Sn₆Co₆TlTaTh₁₀ (space group Cm); ML-r²SCAN; magnitude of the spin polarisation P at the Fermi energy: 1.6 %
RuBiF₇ (space group P1); ML-r²SCAN+rVV10; zero-point energy (ZPE): 50.3 meV per atom
Pd₁₀CuGa₁₂Mg₄La₄ (space group Cc); ML-r²SCAN; Debye sound velocity v_D: 2.34 km s⁻¹
Hf₃LiS₆ (space group R3̄); ML-r²SCAN; longitudinal acoustic velocity: 3.96 km s⁻¹
PrRbS₂ (space group R3̄m); ML-r²SCAN+rVV10 and r²SCAN; maximum polar LO phonon wavenumber: 284 1/cm
W₂Ta₂TiB₄C₃ (space group P6̄m2); ML-r²SCAN; vibrational free energy at 1000 K: -143 meV per atom
Mg₂CaAsN (space group P4/mmm), (221) surface plane; ML-r²SCAN; azimuthally averaged tensile surface stress: 0.73 N/m
Al₁₃Tl₃S₂₁ (space group Cm); ML-r²SCAN shifted to the HSE06 gap; lowest photon energy with direct absorption coefficient α_dir ≥ 1 μm⁻¹: 4.22 eV
YRbNaBr₅ (space group C2/c); ML-r²SCAN+rVV10 shifted to the HSE06 gap; ideal solar cell efficiency for a 0.5 μm thick absorber with direct absorption only: 0.0 %
Bi₂Ga₂Zn₂Sb₃ (space group R32); ML-r²SCAN+rVV10; lateral contraction ratio ν: 0.333
Zn₂NiY (space group Cmcm); ML-r²SCAN; 633 nm reflectance: 56.6 %
non-crystalline Fe-Y-B-Si (37 at.% Y, 11 at.% B and 7 at.% Si, balance Fe); ML-r²SCAN (remark: a learned potential made the glass); bond length averaged over all bonds: 2.908 Å
Fe₄Zr₅MgHfC₄ (space group R3m); ML-r²SCAN; elastic anisotropy (universal index): 0.53
C6H5SrF2O2 (space group P21/c); ML-r²SCAN + SOC; E_g (r2SCAN+SOC): 4.43 eV
Co₂Ga₅Al₅ (space group P3m1); ML-r²SCAN; vibrational free energy at 298 K: -9 meV per atom
PtSi₃As₂ (space group P1), O on the As site (OAs), at the chemical potential limit most favorable to the defect; ML-r²SCAN with HSE06 band edges (remark: further charges may be stable); formation energy in the -1 charge state with the Fermi level at the valence band maximum: 3.29 eV